Rough figures, taken from calculations and perturbed at random.

The approximate HSE06 hybrid DFT data give the transition level above valence band (+1/0) for a Ga substitutional on Hf adjacent to an Y substitutional on Zr in ordered Hf0.5Zr0.5O2 (Pc, an ordered alloy) (remark: the host may rearrange around Ga_Hf–Y_Zr(+1)) as about 0.2 eV.
With the approximate PBE0 functional, the transition level above valence band (0/-2) for a vacant O site in wurtzite BeO (P6_3mc) works out to about 9.4 eV.
In approximate HSE06 hybrid DFT, the transition level above valence band (+3/+1) associated with a P substitutional adjacent to a Si self-interstitial in diamond cubic Si (remark: the host may rearrange around P_Si–Si_i(+3); P_Si–Si_i(+1) has rearranged away from the named sites; at or just beyond a band edge in HSE06) is -0.12 eV.
The approximate r2SCAN meta-GGA result for the transition level above valence band (+1/0) of a Sc substitutional on Si adjacent to F in an interstitial position in 4H-SiC (P6_3mc) is 0.2 eV.
What does approximate HSE06 hybrid DFT give for the transition level above valence band (+2/+1) of an Y substitutional on Ti adjacent to a vacant O site in anatase TiO2 (I4_1/amd) (remark: Y_Ti–v_O(+1) is lower with its parts further apart)? 0.97 eV.
The approximate HSE06 hybrid DFT value of the transition level above valence band (+1/0) for a Cl substitutional on O adjacent to a vacant Zn site in zincite (ZnO) is about -0.01 eV.
Checked the approximate r2SCAN meta-GGA transition level above valence band (+2/+1) for a Hf substitutional on La adjacent to a vacant O site in hexagonal La2O3 and got 3.25 eV.
In the approximate HSE06 hybrid DFT description of a Mg substitutional on Si adjacent to a P substitutional on C in 4H-SiC, the transition level above valence band (0/-1) is about 1.52 eV.
Question: For a Ba substitutional on Hf adjacent to F in an interstitial position in m-HfO2 (remark: Ba_Hf–F_i can rearrange into a lower defect), what is the transition level above valence band (0/-1) in approximate PBE0? Answer: 1.6 eV.
